Machine-learning estimates, not calculations

Formula	Theory	Remark	Interface separation energy [J/m2]
Ta(100)/NaBr(110) stack	ML-predicted r2SCAN+rVV10	this method failed a lab check: work of separation	0.62
I4/mmm Ba4Sb2O(101) on P63mc CdS(11-20)	ML-predicted r2SCAN+rVV10	-	0.84
CaH2(001)/InN(10-10) stack	ML-predicted r2SCAN+rVV10	-	1.92
RuO2(110)/LuMg(110) stack	ML-predicted r2SCAN+rVV10	-	5.38
Cr5B3(001)/SrBi2Ta2O9(100) stack	ML-predicted r2SCAN+rVV10	this method failed a lab check: work of separation	3.88
CuAl2(110)/PbS(111) stack	ML-predicted r2SCAN+rVV10	this method failed a lab check: work of separation	0.9
NaTlO2(10-14)/Ca4Sb2O(001) stack	ML-predicted r2SCAN+rVV10	-	0.99
Fm-3m Ca(110) on Cc Ga2Se3(010)	ML-predicted r2SCAN+rVV10	this method failed a lab check: work of separation	2.19
Pm-3m HoHg(110) on Pm-3m Ti3InN(111)	ML-predicted r2SCAN+rVV10	-	2.75
Ir2P(110)/Gd2O3(110) stack	ML-predicted r2SCAN+rVV10	this method failed a lab check: work of separation	1.68
Fm-3m Rh(111) on I4/mcm TiSb2(112)	ML-predicted r2SCAN+rVV10	-	3.54
Al(110)/Er(10-10) stack	ML-predicted r2SCAN+rVV10	-	2.58
Mo3Ga(110)/ZrTe2(0001) stack	ML-predicted r2SCAN+rVV10	-	2.04
RbH(100)/Tl2PtCl6(100) stack	ML-predicted r2SCAN+rVV10	-	0.37
PbF2(111)/BaMg2Sb2(0001) stack	ML-predicted r2SCAN+rVV10	-	0.9
Ag2SiS3(10-1)/ScAl3C3(0001) stack	ML-predicted r2SCAN+rVV10	-	1.5